Estimated by a model fitted to DFT

Q: What does estimated r2SCAN+rVV10 give for a film of Pm-3m Ti3AlN(100) on Cmcm YGe(010)?
A: The work of separation is 3.71 J/m².

Q: What does estimated r2SCAN+rVV10 give for a film of Fm-3m NbN(100) on Pm-3m MgAu(111)?
A: The work of separation is 1.47 J/m².

Q: What does estimated r2SCAN+rVV10 give for a film of Fm-3m Co(110) on R3m KBrO3(11-20) (remark: this method failed a lab check: work of separation)?
A: The work of separation is 3.07 J/m².

Q: What does estimated r2SCAN+rVV10 give for a film of Pnma Ir2Si(010) on P4/nmm WO3(001) (remark: this method failed a lab check: work of separation)?
A: The work of separation is 0.95 J/m².

Task: estimate the estimated r2SCAN+rVV10 result for a film of P63/mmc Hf(0001) on Cmcm TaB(111).
Answer: work of separation 5 J/m²

Q: What does estimated r2SCAN+rVV10 give for a film of P213 OsSi(100) on Pn-3m SiC2N4(100)?
A: The work of separation is 2.12 J/m².

Task: estimate the estimated r2SCAN+rVV10 result for P63/mmc V2AlC(0001) on P63/mcm Ta5N6(0001).
Answer: work of separation 2.76 J/m²

Q: What does estimated r2SCAN+rVV10 give for a film of P4/mcc NbTe4(110) on P63/mmc Tl(0001)?
A: The work of separation is 0.51 J/m².

Q: What does estimated r2SCAN+rVV10 give for Ba(110) on Si3N4(10−10) (β-silicon nitride structure) (remark: this method failed its lab check)?
A: The work of separation is 1.43 J/m².

Q: What does estimated r2SCAN+rVV10 give for a film of Im-3m K(110) on Cmcm NbB(111)?
A: The work of separation is 1.02 J/m².

Task: estimate the estimated r2SCAN+rVV10 result for a film of Pm-3n Nb3Sn(100) on P42/n Zr3Si(100).
Answer: work of separation 4.12 J/m²

Task: estimate the estimated r2SCAN+rVV10 result for P63/mmc Nb2GaC(0001) on P63/mmc C(0001).
Answer: work of separation 1.29 J/m²

Task: estimate the estimated r2SCAN+rVV10 result for Im-3m Na(110) on Pnma PtSi(100).
Answer: work of separation 1.66 J/m²

Task: estimate the estimated r2SCAN+rVV10 result for the Al-terminated Ta2AlC(0001)–Cr(110) interface (remark: this method has passed no lab check, and failed one on pairs that react).
Answer: work of separation 3.74 J/m²

Task: estimate the estimated r2SCAN+rVV10 result for R-3m B13C2(0001) on P-3m1 TiTe2(0001).
Answer: work of separation 1.15 J/m²

Task: estimate the estimated r2SCAN+rVV10 result for a film of P42/mnm RuO2(110) on Fm-3m Co(111).
Answer: work of separation 2.52 J/m²

Task: estimate the estimated r2SCAN+rVV10 result for a film of P63/mmc Ho(10-10) on Cmcm NiB(010).
Answer: work of separation 3.4 J/m²

Task: estimate the estimated r2SCAN+rVV10 result for a film of Fm-3m Pt(110) on R-3m PdCoO2(0001).
Answer: work of separation 4.24 J/m²

Task: estimate the estimated r2SCAN+rVV10 result for P6422 TaSi2(0001) on P63/mmc InSe(0001) (remark: this method failed a lab check: work of separation).
Answer: work of separation 0.68 J/m²

Q: What does estimated r2SCAN+rVV10 give for a film of Fm-3m LaMg3(100) on R-3m NaN3(01-12) (remark: this method failed a lab check: work of separation)?
A: The work of separation is 0.63 J/m².

Q: What does estimated r2SCAN+rVV10 give for I4/mmm NbPd3(001) on P-3m1 SrMg2As2(0001) (remark: this method failed a lab check: work of separation)?
A: The work of separation is 1.97 J/m².

Task: estimate the estimated r2SCAN+rVV10 result for the YTaO4(010)–Ni(111) interface (remark: this method failed a lab check: a work of adhesion's change between two substrates).
Answer: work of separation 1.04 J/m²

Task: estimate the estimated r2SCAN+rVV10 result for a film of Pm-3n Mo3Ge(110) on P6/mmm ZrB2(10-11).
Answer: work of separation 4.39 J/m²

Task: estimate the estimated r2SCAN+rVV10 result for a film of Fd-3m Si(100) on I4/mmm CsAuCl3(001).
Answer: work of separation 0.44 J/m²

Q: What does estimated r2SCAN+rVV10 give for a film of Fm-3m AgBr(100) on P63/mmc WSe2(0001)?
A: The work of separation is 0.36 J/m².

Q: What does estimated r2SCAN+rVV10 give for P4/nmm BaHfN2(001) on P42/mnm GeO2(100)?
A: The work of separation is 0.87 J/m².

Task: estimate the estimated r2SCAN+rVV10 result for a film of R-3m KYS2(10-14) on Amm2 KNbO3(010).
Answer: work of separation 0.84 J/m²

Q: What does estimated r2SCAN+rVV10 give for a film of P63/mmc V2AlC(0001) on Fm-3m ErAs(100)?
A: The work of separation is 2.76 J/m².

Task: estimate the estimated r2SCAN+rVV10 result for a film of P63/mmc ZrNi3(10-10) on R-3m NaN3(11-20) (remark: this method failed a lab check: work of separation).
Answer: work of separation 0.87 J/m²

Task: estimate the estimated r2SCAN+rVV10 result for a film of Pm-3m YAg(100) on Im-3m Fe(110).
Answer: work of separation 3.56 J/m²

Q: What does estimated r2SCAN+rVV10 give for a film of P42/m La2Pd2O5(110) on R-3m Sr3P2O8(0001)?
A: The work of separation is 1.15 J/m².

Task: estimate the estimated r2SCAN+rVV10 result for a film of Pnma Ca2Si(100) on P63/mmc Al5C3N(0001).
Answer: work of separation 0.74 J/m²